Estimated by a model fitted to DFT

| formula | method | remark | work of separation W_sep [J/m2] |
|---|---|---|---|
| I4/mcm CuAl2(101) on Cmce CoGe2(111) | estimated r2SCAN+rVV10 | - | 2.18 |
| Pd(111) (Fm-3m) on NiS(02-21) (R3m) | estimated r2SCAN+rVV10 | - | 2.5 |
| Co2Si(001) (Pnma) on TiGa3(112) (I4/mmm) | estimated r2SCAN+rVV10 | - | 3.17 |
| GeTe(100) (Fm-3m) on TiS2(0001) (P-3m1) | estimated r2SCAN+rVV10 | - | 0.47 |
| Pd(100) (Fm-3m) on BiOCl(001) (P4/nmm) | estimated r2SCAN+rVV10 | this method failed a lab check: work of separation | 0.78 |
| ScGe(111) (Cmcm) on CoSi2(111) (Fm-3m) | estimated r2SCAN+rVV10 | - | 2.4 |
| IrO2(110) (P4_2/mnm) on RbCaF3(100) (Pm-3m) | estimated r2SCAN+rVV10 | this method failed a lab check: work of separation | 1.55 |
| Pbcn Mo2C(101) on Immm RbO(001) | estimated r2SCAN+rVV10 | this method failed a lab check: work of separation | 0.45 |
| YZn(100) (Pm-3m) on Rh(110) (Fm-3m) | estimated r2SCAN+rVV10 | - | 4.95 |
| RbHoS2(10-14) (R-3m) on Cu2CdGeTe4(110) (I-42m) | estimated r2SCAN+rVV10 | - | 0.51 |
| NiTe2(0001) (P-3m1) on GaP(111)B (F-43m) | estimated r2SCAN+rVV10 | this method failed a lab check: work of separation | 0.56 |
| RhTe(10-10) (P6_3/mmc) on LaTaO4(100) (P2_1/c) | estimated r2SCAN+rVV10 | this method failed a lab check: work of separation | 0.45 |
| PtSb(10-11) (P6_3/mmc) on MgV2O6(001) (C2/m) | estimated r2SCAN+rVV10 | this method failed a lab check: work of separation | 0.59 |
| Hf5Ge3(10-10) (P6_3/mcm) on PtSi(101) (Pnma) | estimated r2SCAN+rVV10 | - | 3.81 |
| P6/mmm YSi2(11-20) on Fm-3m Ir(100) | estimated r2SCAN+rVV10 | - | 4.65 |
| Fm-3m Au(111) on I4/mmm Gd2BiO2(103) | estimated r2SCAN+rVV10 | - | 1.41 |